Within ML-r²SCAN, YAg2SbS4 (P2_1/m, #11) is found to have an electronic permittivity of 9.9.
Within ML-r²SCAN, crystalline Re3Ti on an a-HfSiO4 substrate (remark: a learned potential made the glass; this method failed a lab check) is found to have an effective work function of 4.46 eV.
Ti3SnO8 (Pc, #7) was studied in an ML model of a calculation of effective masses (r2SCAN on HSE06's structure, without spin-orbit coupling), where its mean hole mass equals 3.10 mₑ.
A dilute Al solute in Ru (Im-3m) was studied in ML-r²SCAN, where its heat of solution from its element equals -1.14 eV.